Surrogate-model predictions

At the surrogate hybrid DFT (HSE06) level, a defect pair of a substitutional sulfur impurity at the germanium site and a substitutional sulfur impurity at the silicon site in zinc-blende Si0.5Ge0.5 (ordered arrangement of the alloy atoms) (remark: shallow levels aren't counted) shows an E(+1/0) - E_VBM of 0.75 eV. According to surrogate hybrid DFT (HSE06), a defect pair of a substitutional magnesium impurity at the hafnium site and an oxygen interstitial in ferroelectric orthorhombic hafnium oxide has a pair binding energy ((Mg_Hf–O_i)′′′′ formed from Mg_Hf′′ + O_i′′, > 0 is attractive) of -0.19 eV.